{"formula": "a-Al18.5Si13.8Sr7.1O57N3.6", "xc": "ML-r2SCAN", "remark": "a learned potential made the glass", "predicted band gap including tail states [eV]": 3.78}
{"formula": "amorphous magnesium aluminum titanium oxide (Mg0.53Al0.39Ti0.08O1.275)", "xc": "ML-r2SCAN", "remark": "a learned potential made the glass", "predicted band gap including tail states [eV]": 3.46}
{"formula": "amorphous Mg56Al31As13 oxide", "xc": "ML-r2SCAN", "remark": "a learned potential made the glass", "predicted band gap including tail states [eV]": 3.54}
{"formula": "a-Sr20.3Si13.8Sc9.1O47.1N9.7", "xc": "ML-HSE06", "remark": "a learned potential made the glass", "predicted band gap including tail states [eV]": 3.93}
{"formula": "a-S-Ge (48 at.% Ge, balance S)", "xc": "ML-r2SCAN+D3", "remark": "a learned potential made the glass", "predicted bandgap without tail states [eV]": 1.76}
{"formula": "a-Si31Mg8.2O41.9N18.8", "xc": "ML-r2SCAN", "remark": "a learned potential made the glass", "predicted band gap including tail states [eV]": 3.54}
{"formula": "a-Si24.3Ta8.5O61.8N5.4", "xc": "ML-r2SCAN", "remark": "a learned potential made the glass", "predicted band gap including tail states [eV]": 3.10}
{"formula": "a-S-Si-Ge (21 at.% Si and 10 at.% Ge, balance S)", "xc": "ML-r2SCAN+D3", "remark": "a learned potential made the glass", "predicted bandgap without tail states [eV]": 2.70}
{"formula": "amorphous silicon yttrium oxide (Si0.68Y0.32O1.84)", "xc": "ML-r2SCAN", "remark": "a learned potential made the glass", "predicted band gap including tail states [eV]": 4.73}
{"formula": "amorphous As30Te23S30Se17", "xc": "ML-HSE06", "remark": "a learned potential made the glass", "predicted bandgap without tail states [eV]": 1.92}
{"formula": "a-Te-Ge-Sb (11 at.% Ge and 9 at.% Sb, balance Te)", "xc": "ML-r2SCAN+D3", "remark": "a learned potential made the glass", "predicted bandgap without tail states [eV]": 0.89}
{"formula": "amorphous S81Ti19 oxynitride with 18% N", "xc": "ML-HSE06", "remark": "a learned potential made the glass", "predicted band gap including tail states [eV]": 3.20}
{"formula": "amorphous silicon tantalum oxide (Si0.69Ta0.31O2.155)", "xc": "ML-HSE06", "remark": "a learned potential made the glass", "predicted band gap including tail states [eV]": 5.31}
{"formula": "amorphous As18Ga14S68", "xc": "ML-r2SCAN+D3", "remark": "a learned potential made the glass", "predicted bandgap without tail states [eV]": 1.78}
{"formula": "a-Si-Y-O (cation ratio Si:Y = 93:7)", "xc": "ML-r2SCAN", "remark": "a learned potential made the glass", "predicted band gap including tail states [eV]": 5.12}
{"formula": "a-S-As (11 at.% As, balance S)", "xc": "ML-r2SCAN+D3", "remark": "a learned potential made the glass", "predicted bandgap without tail states [eV]": 2.38}
{"formula": "a-S-Si-As (19 at.% Si and 14 at.% As, balance S)", "xc": "ML-r2SCAN+D3", "remark": "a learned potential made the glass", "predicted bandgap without tail states [eV]": 2.63}
{"formula": "a-Se-Ge-As-Si (31 at.% Ge, 17 at.% As and 7 at.% Si, balance Se)", "xc": "ML-HSE06", "remark": "a learned potential made the glass", "predicted bandgap without tail states [eV]": 1.89}
{"formula": "amorphous Si65Sm35 oxynitride with 9% N", "xc": "ML-HSE06", "remark": "a learned potential made the glass", "predicted band gap including tail states [eV]": 4.97}
{"formula": "a-Se-As-Ge-Ga (22 at.% As, 16 at.% Ge and 9 at.% Ga, balance Se)", "xc": "ML-HSE06", "remark": "a learned potential made the glass", "predicted bandgap without tail states [eV]": 2.09}
{"formula": "amorphous Si15Se75Te10", "xc": "ML-r2SCAN+D3", "remark": "a learned potential made the glass", "predicted bandgap without tail states [eV]": 1.59}
{"formula": "glassy Si24.4Sr8.4Al1.8Ti1.8O63.6", "xc": "ML-HSE06", "remark": "a learned potential made the glass", "predicted band gap including tail states [eV]": 4.81}
{"formula": "a-Si22.5Ta12.1O45.1N20.2", "xc": "ML-r2SCAN", "remark": "a learned potential made the glass", "predicted band gap including tail states [eV]": 2.44}
{"formula": "a-Te-As-Sb (41 at.% As and 17 at.% Sb, balance Te)", "xc": "ML-HSE06", "remark": "a learned potential made the glass", "predicted bandgap without tail states [eV]": 1.30}